Machine-learning estimates, not calculations

α-Al2O3 in R-3c, no. 167, F-on-O substitution paired with a Sc-on-Al substitution by surrogate HSE → association energy (neutral defects, energy cost of separating the pair) 1.05 eV
hexagonal La2O3 in P-3m1, no. 164, Be-on-La substitution paired with an Y-on-La substitution by ML-HSE → association energy (neutral defects, energy cost of separating the pair) 0.1 eV
2H-WS2 in P63/mmc, no. 194, Ga-on-W substitution paired with a Si-on-W substitution by ML-estimated HSE → association energy (Ga_W′′ + Si_W′ -> (Ga_W–Si_W)′′′, energy cost of separating the pair) -0.36 eV
monoclinic HfO2 in P21/c, K on Hf's site next to Sc on Hf's site by ML-predicted HSE → association energy (K_Hf^{•} + Sc_Hf′ -> (K_Hf–Sc_Hf)^{×}, energy cost of separating the pair) 0.87 eV
β-Si3N4, Mg-on-Si substitution paired with an interstitial vanadium atom by ML-HSE → association energy (Mg_Si′′ + vanadium_i^{•} -> (Mg_Si–vanadium_i)′, energy cost of separating the pair) 1.85 eV
Si-I, substitutional I impurity paired with an interstitial vanadium atom by ML-HSE → association energy (I_Si^{×} + vanadium_i^{×} -> (I_Si–vanadium_i)^{×}, energy cost of separating the pair) 1.39 eV
ZB InP, Si-on-In substitution paired with a Sr-on-In substitution by surrogate HSE → association energy (Si_In^{•} + Sr_In′ -> (Si_In–Sr_In)^{×}, energy cost of separating the pair) 0.51 eV
HfZrO4 in Pc, Mg on Zr's site next to Si on Hf's site, an ordered alloy by ML-HSE → association energy (neutral defects, energy cost of separating the pair) 1.31 eV
4H-SiC in P63mc, no. 186, C self-interstitial paired with an interstitial Li atom by estimated HSE → association energy (C_i^{••} + Li_i^{•} -> (C_i–Li_i)^{•••}, energy cost of separating the pair) -0.57 eV
h-BN, interstitial Co atom paired with an interstitial F atom by ML-HSE → association energy (Co_i^{••} + F_i′ -> (Co_i–F_i)^{•}, energy cost of separating the pair) 3 eV
sinoite (Si2N2O), Ba-on-Si substitution paired with a Mg-on-Si substitution by ML-HSE → association energy (Ba_Si^{×} + Mg_Si^{×} -> (Ba_Si–Mg_Si)^{×}, energy cost of separating the pair) 2.38 eV
beta-Ga2O3 in C2/m, no. 12, Cl-on-O substitution paired with a Sr-on-Ga substitution by ML-predicted HSE → association energy (neutral defects, energy cost of separating the pair) 3.83 eV
wurtzite ZnO in P63mc, vacancy of Zn next to interstitial vanadium (V, which isn't a vacancy) by ML-HSE → association energy (neutral defects, energy cost of separating the pair) 6.61 eV
diamond-cubic Ge, substitutional Sb impurity paired with an interstitial N atom by ML-estimated HSE → association energy (neutral defects, energy cost of separating the pair) 0.77 eV
zinc-blende CdTe, Cd monovacancy paired with an interstitial C atom by ML-estimated HSE → association energy (V_Cd^{×} + C_i^{×} -> (V_Cd–C_i)^{×}, energy cost of separating the pair) 1.8 eV
InGaZnO4 in P2/m, no. 10, Mg-on-Zn substitution paired with an interstitial Co atom, ordered mixed crystal by surrogate HSE → association energy (Mg_Zn^{×} + Co_i^{••} -> (Mg_Zn–Co_i)^{••}, energy cost of separating the pair) -0.01 eV
zinc-blende ZnSe, Si-on-Se substitution paired with an interstitial H atom by ML-HSE → association energy (Si_Se^{×} + H_i^{•} -> (Si_Se–H_i)^{•}, energy cost of separating the pair) 0.93 eV
molybdenite (MoS2) in P63/mmc, no. 194, Re-on-Mo substitution paired with a Zr-on-Mo substitution by ML-estimated HSE → association energy (neutral defects, energy cost of separating the pair) 1.83 eV
rutile SnO2 in P42/mnm, no. 136, Al-on-Sn substitution paired with a Mg-on-Sn substitution by ML-HSE → association energy (Al_Sn^{×} + Mg_Sn^{•} -> (Al_Sn–Mg_Sn)^{•}, energy cost of separating the pair) 1.01 eV
wurtzite AlN in P63mc, no. 186, Fe-on-Al substitution paired with a Sc-on-Al substitution by ML-estimated HSE → association energy (Fe_Al′ + Sc_Al^{×} -> (Fe_Al–Sc_Al)′, energy cost of separating the pair) 0.16 eV
MgO in Fm-3m, Nb on Mg's site next to a vacancy of O by surrogate HSE → association energy (Nb_Mg^{•} + V_O^{×} -> (Nb_Mg–V_O)^{•}, energy cost of separating the pair) 0.73 eV
monoclinic ZrO2, Sn-on-Zr substitution paired with an interstitial Li atom by ML-estimated HSE → association energy (Sn_Zr^{×} + Li_i^{•} -> (Sn_Zr–Li_i)^{•}, energy cost of separating the pair) 0.22 eV
rutile TiO2, B-on-Ti substitution paired with a Nb-on-Ti substitution by estimated HSE → association energy (Fermi energy at mid-gap, energy cost of separating the pair) 0.15 eV
zinc-blende SiGe, La-on-Ge substitution paired with a P-on-Ge substitution, ordered mixed crystal by estimated HSE → association energy (La_Ge′ + P_Ge^{•} -> (La_Ge–P_Ge)^{×}, energy cost of separating the pair) 0.63 eV